Machine-learning estimates, not calculations

LuPd (100) with a PrMg (110) overlayer by ML-estimated r²SCAN+rVV10 => ideal work of separation (W_sep) 2.4 J m⁻²
LaZn (100) with a Mo (100) overlayer by ML-estimated r²SCAN+rVV10 => ideal work of separation (W_sep) 3.6 J m⁻²
AuSn (10-10) with a MgPd (111) overlayer by ML-estimated r²SCAN+rVV10 => ideal work of separation (W_sep) 2.3 J m⁻²
Hf2Te (100) with a TiIr3 (100) overlayer by ML-estimated r²SCAN+rVV10 => ideal work of separation (W_sep) 3.8 J m⁻²
P4/nmm PaAs2(001) on P4/nmm CaHCl(001) by ML-estimated r²SCAN+rVV10 (remark: this method failed a lab check: work of separation) => ideal work of separation (W_sep) 0.7 J m⁻²
TiIr3 (100) with a Mo3Ge (100) overlayer by ML-estimated r²SCAN+rVV10 => ideal work of separation (W_sep) 4.7 J m⁻²
Ta6S (10-1) with a SrMg (110) overlayer by ML-estimated r²SCAN+rVV10 => ideal work of separation (W_sep) 1.9 J m⁻²
Fd-3m ZnRh2O4(110) on R-3m RbHoSe2(10-14) by ML-estimated r²SCAN+rVV10 => ideal work of separation (W_sep) 1.4 J m⁻²
Pm-3m MgPd(110) on R-3m Ca2AsI(0001) by ML-estimated r²SCAN+rVV10 (remark: this method failed a lab check: work of separation) => ideal work of separation (W_sep) 0.3 J m⁻²
AuSn (0001) with a TaRu (110) overlayer by ML-estimated r²SCAN+rVV10 => ideal work of separation (W_sep) 2.9 J m⁻²
Rb2S (111) with an InSb (111)A overlayer by ML-estimated r²SCAN+rVV10 => ideal work of separation (W_sep) 0.4 J m⁻²
P4/nmm InBi(001) on I4/mcm W5Si3(100) by ML-estimated r²SCAN+rVV10 => ideal work of separation (W_sep) 1.6 J m⁻²